Surrogate-model predictions

* Pm-3m ScPd3(100) on Im-3 IrAs3(100): ML-r2SCAN+rVV10 (remark: this method failed a lab check: work of separation) work per unit area to separate the interface into two free surfaces 2.5 J/m^2